Machine-learning estimates, not calculations

wurtzite BeO (P63mc), single Cd atom replacing Be as a nearest neighbour of the Li-on-Be substitution by estimated HSE06 → Fermi-level-dependent binding energy at the conduction band's bottom -0.86 eV
wurtzite ZnO (P63mc), V_O vacancy beside Mo substituting for Zn by ML-predicted HSE06 → defect-pair binding energy for Mo_Zn(+2) + v_O(0) → Mo_Zn–v_O(+2) 0.18 eV